Estimated by a model fitted to DFT

Im-3m V(110)/I4/mcm Ir3Si(110) interface by ML-r2SCAN+rVV10 → work of separation 6.59 J/m²
P63/mmc TiSe(10-10)/Amm2 BaTiO3(010) interface by ML-r2SCAN+rVV10 (remark: this method failed a lab check: work of separation) → work of separation 1.19 J/m²
I4/mmm Mn2Au(001)/Pm-3m LaZn(100) interface by ML-r2SCAN+rVV10 → work of separation 2.7 J/m²
P63/mmc Ru(0001)/Fd-3m SrPd2(111) interface by ML-r2SCAN+rVV10 → work of separation 2.74 J/m²
P4/mbm Ta3B2(100)/Pm-3m Ti3AlC(111) interface by ML-r2SCAN+rVV10 → work of separation 5.18 J/m²
P63/mmc Zr2InN(0001)/Fd-3m Ti2C(111) interface by ML-r2SCAN+rVV10 → work of separation 4.5 J/m²
Ia-3 Mg3P2(110) on Pnma SrGd2O4(001) by ML-r2SCAN+rVV10 → work of separation 1.04 J/m²
I4/mcm CuAl2(101)/Fm-3m VN(100) interface by ML-r2SCAN+rVV10 → work of separation 1.58 J/m²
R-3c Ti2O3(0001) on P-31m BaSb2O6(10-11) by ML-r2SCAN+rVV10 (remark: this method failed a lab check: work of separation) → work of separation 2.81 J/m²
Pt(001) coating on Na2O(111) (antifluorite structure) by ML-r2SCAN+rVV10 (remark: this method failed a lab check: a work of adhesion's change between two substrates) → work of separation 0.84 J/m²
Fd-3m LiGa(111)/Pca21 ZrO2(100) interface by ML-r2SCAN+rVV10 (remark: this method failed a lab check: work of separation) → work of separation 1.12 J/m²
Pmmn CuTe(001)/Fm-3m HfC(100) interface by ML-r2SCAN+rVV10 → work of separation 0.77 J/m²
Fm-3m ErAs(100)/Pm-3m NbO(100) interface by ML-r2SCAN+rVV10 → work of separation 2.97 J/m²
Pm-3m YZn(100)/Fm-3m NdSe(100) interface by ML-r2SCAN+rVV10 → work of separation 1.48 J/m²
I4/mmm Pa(110)/Ccce AuSn4(001) interface by ML-r2SCAN+rVV10 → work of separation 2.39 J/m²
Pmmn Cu3Al(100)/Fm-3m InTe(111) interface by ML-r2SCAN+rVV10 → work of separation 1.43 J/m²
P4/mmm MnAl(001)/Fm-3m Fe3Si(100) interface by ML-r2SCAN+rVV10 → work of separation 5.95 J/m²
Fd-3m Si(100)/P-4m2 AlGaAs2(112) [zincblende (110)] interface by ML-r2SCAN+rVV10 → work of separation 1.57 J/m²
I41md NbAs(103) on Im-3m Ta(110) by ML-r2SCAN+rVV10 → work of separation 3.92 J/m²
Au(001) coating on W-terminated W2B(001) (CuAl2 structure) by ML-r2SCAN+rVV10 (remark: this method has passed no lab check, and failed one on pairs that react) → work of separation 4.05 J/m²
I-42d CuBS2(110)/R-3m NaYS2(10-14) interface by ML-r2SCAN+rVV10 → work of separation 0.39 J/m²
P63/mmc WB2(0001) on Fd-3m LuIr2(110) by ML-r2SCAN+rVV10 → work of separation 5.41 J/m²
Pm-3m TmIn3(100)/P63/mmc Be(0001) interface by ML-r2SCAN+rVV10 → work of separation 2.16 J/m²
F-43m CuBr(100)/Fd-3m C(100) interface by ML-r2SCAN+rVV10 → work of separation 2 J/m²